Estimates for ideal, clean interfaces

* tetragonal Nb₃B₂ (111)/tetragonal MnIr (101) interface: ML-estimated r2SCAN+rVV10 work of separation 4.4 J/m2
* Ibam SiS2(100) on Fm-3m Be2C(111): ML-estimated r2SCAN+rVV10 work of separation 0.3 J/m2
* CsCl-type NdCd (100)/cubic MgS (100) interface: ML-estimated r2SCAN+rVV10 (remark: this method failed a lab check: work of separation) work of separation 1.7 J/m2
* F-43m NiMnSb(110) on P21/m Ta2Se3(10-1): ML-estimated r2SCAN+rVV10 work of separation 0.9 J/m2
* cubic Mo₃Ge (100)/tetragonal TiGa₃ (001) interface: ML-estimated r2SCAN+rVV10 work of separation 3.8 J/m2
* cubic TiRu (110)/tetragonal FePt (001) interface: ML-estimated r2SCAN+rVV10 work of separation 4.8 J/m2
* P-6m2 TaN(10-10) on P6/mmm YSi2(11-20): ML-estimated r2SCAN+rVV10 work of separation 1.5 J/m2
* bcc Cr (100)/tetragonal Ta₂Se (001) interface: ML-estimated r2SCAN+rVV10 work of separation 1.2 J/m2
* tetragonal Sn (110)/monoclinic HfS₃ (001) interface: ML-estimated r2SCAN+rVV10 (remark: this method failed a lab check: work of separation) work of separation 0.4 J/m2
* Ir (001) coating on MnP-structured NiSi (011): ML-estimated r2SCAN+rVV10 (remark: this method has passed no lab check, and failed one on pairs that react) work of separation 4.8 J/m2
* Fd-3m Ge(100) on I41/a SrWO4(101): ML-estimated r2SCAN+rVV10 work of separation 0.5 J/m2
* rhombohedral Ti₅Al₂C₃ (0001)/rhombohedral InSe (0001) interface: ML-estimated r2SCAN+rVV10 (remark: this method failed a lab check: work of separation) work of separation 2.4 J/m2
* P42/n Hf3Ge(100) on Pm-3n V3Sn(100): ML-estimated r2SCAN+rVV10 work of separation 3.9 J/m2
* hexagonal NbSi₂ (101̄0)/tetragonal Ir₃Si (101) interface: ML-estimated r2SCAN+rVV10 work of separation 4.3 J/m2
* cementite-type Cr₃C (011)/tetragonal AgTcO₄ (001) interface: ML-estimated r2SCAN+rVV10 (remark: this method failed a lab check: work of separation) work of separation 3.2 J/m2
* P-31c Ti6O(10-10) on P63/mmc Ta3AlC2(0001): ML-estimated r2SCAN+rVV10 work of separation 4.4 J/m2
* bcc Nb (110)/trigonal SrSb₂O₆ (101̄2) interface: ML-estimated r2SCAN+rVV10 (remark: this method failed a lab check: work of separation) work of separation 3.4 J/m2
* hexagonal V₂AlC (0001)/hexagonal MoN (112̄0) interface: ML-estimated r2SCAN+rVV10 work of separation 5.2 J/m2
* tetragonal CuAl₂ (110)/hexagonal Pd₂Si (101̄0) interface: ML-estimated r2SCAN+rVV10 work of separation 2.9 J/m2
* Sr (111) coating on orthorhombic perovskite-structured YAlO₃ (001): ML-estimated r2SCAN+rVV10 (remark: this method failed a lab check: a work of adhesion's change between two substrates) work of separation 1 J/m2
* cubic ScAl₃ (111)/trigonal Ti₂O (101̄0) interface: ML-estimated r2SCAN+rVV10 work of separation 3.8 J/m2
* D0a TaNi₃ (010)/rhombohedral GeSb₂Te₄ (0001) interface: ML-estimated r2SCAN+rVV10 (remark: this method failed a lab check: work of separation) work of separation 2.2 J/m2
* Pm-3m BaMoO3(100) on Ama2 Sr2SnS4(100): ML-estimated r2SCAN+rVV10 (remark: this method failed a lab check: work of separation) work of separation 1.1 J/m2
* cubic MgPd (111)/β-Ta₂N (0001) interface: ML-estimated r2SCAN+rVV10 work of separation 3.6 J/m2